Machine-learning estimates for real and hypothetical materials (not simulated directly).

Q: What does ML-r2SCAN+rVV10 give for KSc2Ti2Ag3S9 (space group P31m, no. 157)?
A: The shear modulus is 19.4 GPa.

Q: What does ML-r2SCAN, quasi-harmonic to first order give for Ba2SrV6Zn6O24 (space group P-1)?
A: The mean linear thermal expansion at 300 K by r2SCAN is 8.5 10⁻⁶/K.